The following values are all machine-learning estimates of the named functional's results, rather than calculations or measurements. Some random noise has been added.

Property: energy of segregation (dopant at the optimal interface site minus dopant in the semiconductor); system: the iron interstitial in the interfacial region of VN/Si (110) (remark: an idealized interface); surrogate r2SCAN meta-GGA value: -1.0 eV.
The surrogate r2SCAN meta-GGA data give the interface segregation energy for substitutional selenium at the boundary between Si (110) and a film of Ca₅Ge₃ (relaxed from COD 1525750) (remark: an idealized interface) as -2.7 eV.
The surrogate r2SCAN meta-GGA number for the segregation energy (energy change on moving the dopant from inside the semiconductor to its most stable interface site) of beryllium substituting for Si at the interface of SiGe (110) with an overlayer of V₃Ge (remark: an idealized interface) is -0.9 eV.
The surrogate r2SCAN meta-GGA data give the best-site segregation energy (interface minus semiconductor interior) for EuSi₂ on Ge (110) with an interstitial niobium atom at the interface (remark: an idealized interface) as about -4.0 eV.
